Estimates for ideal, clean interfaces

Fd-3m ZnGa2O4(110)/R-3m Sr2NI(10-14) interface | ML-estimated r2SCAN+rVV10 | work of separation 1.17 J/m²
P63/mmc Ti(0001)/P6/mmm CoSn(0001) interface | ML-estimated r2SCAN+rVV10 | work of separation 5.12 J/m²
Pm-3m HoHg(111)/P63mc Ru7B3(11-20) interface | ML-estimated r2SCAN+rVV10 | work of separation 3.82 J/m²
Im-3m V(100) on P21212 Pd7Se4(010) | ML-estimated r2SCAN+rVV10 | work of separation 4.29 J/m²